Values estimated by a neural network for materials that may not exist.

| Compound | Space group | Functional | Result |
|---|---|---|---|
| TaTi3Au2 | #123 | ML-r2SCAN | highest plasma frequency 4.07 eV |
| MnFeB6 | Cm | ML-r2SCAN | reflectance (450 nm) 45.1 % |
| La3CdGaS7 | P63 | ML-r2SCAN and HSE06 | largest clamped film e31f 1.27 C/m² |
| Dy3Li3Ga8 | #71 | ML-r2SCAN | universal anisotropy index 0.39 |
| Mg3AlN | #221 | ML-r2SCAN | longitudinal sound speed 8.06 km/s |
| CoNi9In2 | #123 | ML-r2SCAN | resistivity times mean free path along best axis 11.0 ×10⁻¹⁶ Ω m² |
| Zr2Ni2Si | #15 | ML-r2SCAN | lowest plasma frequency 2.52 eV |
| Rb3AgMn2Cl9 | P-3m1 | ML-r2SCAN+U+rVV10 | magnetisation 0.297 T |